None of the values below was calculated or measured; each is a machine-learned estimate of what the named method would yield. Some random noise has been added.

Density functional theory with estimated r2SCAN puts the segregation energy per atom (most stable interface position minus a position inside the semiconductor) for a substitutional B atom located at the Ge(100)/ZrGe (FeB type) boundary (remark: an idealized interface) at -0.3 eV.
Turning to In on Ge's site next to Li on Si's site in zinc-blende SiGe (F-43m, an ordered alloy), the estimated HSE06 binding energy (energy cost of separating the pair) for neutral defects amounts to 1.9 eV.
As for the dopant-decorated vacancy Te2V in diamond-cubic Ge after capturing an interstitial Mn atom, the interstitial binding energy (relative to the existing neutral cluster and a distant neutral interstitial, positive if bound) with estimated HSE06 comes out at 2.4 eV.
Within estimated HSE06, the attachment energy (one extra neutral interstitial joining a neutral cluster, positive if bound) for the Se3V cluster in diamond-cubic Ge after capturing the Nb_i defect comes to 2.06 eV.
In the estimated r2SCAN+rVV10 description of the Cu$_3$Au(111)/Al-terminated Ti$_2$AlN(0001) interface with H impurities at 3.0e14 cm⁻² (remark: this method has passed no lab check, and failed one on pairs that react), the interfacial work of separation is 2.7 J/m².
The binding energy (positive if they attract) (between neutral defects) for the (Ti_Ge–Hf_Ge) defect complex in diamond-cubic germanium, according to estimated HSE06, is 1.4 eV.
The predicted work of separation (relaxed separated slabs minus the joined interface, per unit area, with the impurity on its preferred side) for the Ta(110)/NaCl(001) interface after the addition of 10.3 S atoms per square nanometre (remark: this method failed a lab check: a work of adhesion's change between two substrates), using estimated r2SCAN+rVV10, is 0.4 J/m².
For a system consisting of an interface holding 2.7e14 Mn atoms per square centimetre between In(101) and TiSi(210) (remark: this method has passed no lab check, and failed one on pairs that react), the estimated r2SCAN+rVV10 film-substrate work of separation (including relaxation, with the impurity remaining on the surface where it is more stable) is 1.9 J/m².
Our estimated HSE06 estimate of the binding energy Eb (> 0 is attractive) for neutral defects for the complex formed by lithium at an interstitial site and fluorine at the oxygen position in cassiterite (SnO2) is 0.3 eV.
When As(O)-Pd(i) in rutile GeO2 (No. 136) is treated with estimated HSE06, the binding energy (positive if they attract) (between neutral defects) is 2.96 eV.
Checked the estimated HSE06 incremental interstitial binding energy for interstitial O trapped by a monovacancy with two S substituted in its first shell in diamond cubic Si (Fd-3m) (remark: all defects neutral) and got about 2.7 eV.
We report the estimated r2SCAN work of separation for an overlayer of Sn(100) on Pd$_2$Si(11$\bar{2}$1) with H at 12.2 atoms per nm² at the buried interface (remark: not checked against measurements) as 0.4 J/m².
